Please note that all values here are machine-learned estimates of the indicated method's results, not actual calculations or measurements. Some random noise has been added.

Evaluating the association energy (positive means attraction) for neutral pair from neutral constituents for a pair made of phosphorus replacing cadmium and silicon replacing tellurium in cubic CdTe with ML-estimated hybrid DFT (HSE06) gives 2.1 eV.
When the W (110)/B-terminated HfB$_2$ (0001) junction incorporating an amount of B equivalent to 0.83 ML (remark: this method has passed no lab check, and failed one on pairs that react) is treated with ML-estimated r2SCAN+rVV10, the relaxed separation work (lower of the values for leaving the impurity on the film or on the substrate) is about 3.6 J m⁻².
When Cd on Ge's site next to Ru on Ge's site in diamond-cubic Ge (Fd-3m) is treated with ML-estimated hybrid DFT (HSE06), the E_bind (positive = bound) for neutral pair from neutral constituents is about 0.3 eV.
Our ML-estimated hybrid DFT (HSE06) estimate of the complex binding energy (neutral pair from neutral constituents, energy cost of separating the pair) for Sn replacing Ti complexed with As replacing Ti in rutile TiO2 is about 0.5 eV.
ML-estimated hybrid DFT (HSE06) Eb (energy cost of separating the pair) for neutral pair from neutral constituents for substitutional phosphorus on the aluminum site complexed with substitutional chromium on the aluminum site in alpha-aluminum(III) oxide: 1.07 eV.
Entry for a Nb substitutional complexed with Cl in an interstitial position in α-Ge: ML-estimated hybrid DFT (HSE06) association energy (positive = bound) for neutral defects = 2.1 eV.
For the E_bind (neutral pair from neutral constituents, positive = bound) of a Cl–P defect pair (ClO–PO) in alpha-Al₂O₃, ML-estimated hybrid DFT (HSE06) yields 4.9 eV.
For W on Ge's site next to interstitial S in alpha-quartz GeO2 (P3121), the association energy (neutral defects, positive = bound) expected from ML-estimated hybrid DFT (HSE06) is about 2.1 eV.
The ML-estimated hybrid DFT (HSE06) value of the capture energy (drop in energy on adding one neutral interstitial to the neutral cluster) for an extra F atom between lattice sites attached to a vacant site bordered by three As in substitutional positions in germanium (Ge) is 1.7 eV.
Applied to the nearest-neighbour pair of the vanadium-on-Te substitution and the Sn-on-Te substitution in 1L MoTe$_2$, ML-estimated hybrid DFT (HSE06) gives the pair dissociation energy (energy needed to split the neutral pair into isolated neutral defects) as 0.85 eV.
The value we adopt for the ML-estimated hybrid DFT (HSE06) pairwise binding energy of B on the Mo sublattice as a nearest neighbour of an adsorbed Cr atom in 1L MoSe$_2$ (remark: all defects neutral) is 4.1 eV.
Within the ML-estimated hybrid DFT (HSE06) approximation, the total association energy (energy released when the vacancy and all dopants come together, all species neutral) for a single SnTeV defect in α-Ge takes the value 2.6 eV.
Here the work of separation after relaxation for Ag (111) on VSi$_2$ (11$\bar{2}$1) with 3.8 S atoms per square nanometre where the two meet (remark: not checked against measurements) is given by ML-estimated DFT (r2SCAN) as 0.64 J m⁻².
Based on ML-estimated DFT (r2SCAN), the segregation energy per dopant atom for the ZrAg/Ge (100) interface with the Au_i defect (remark: an idealized interface) is estimated at -2.86 eV.
If you need the interfacial work of separation for the Ag (111)-on-rutile-structured GeO$_2$ (101) interface carrying Cl at a dose of 6.5e14 cm^-2 (remark: not checked against measurements), ML-estimated DFT (r2SCAN) gives 0.05 J m⁻².
Question: For the first-neighbour pair formed by a single Sc atom replacing Te and an adsorbed Pt atom in 1L MoTe$_2$, what is the binding energy (separated minus paired, all defects neutral) in ML-estimated hybrid DFT (HSE06)? Answer: 2.3 eV.
In the case of As occupying one Si site at the interface of TiAl on SiGe (110) (remark: an idealized interface), the segregation energy (energy change on moving the dopant from inside the semiconductor to its most stable interface site) from ML-estimated DFT (r2SCAN) is -0.88 eV.
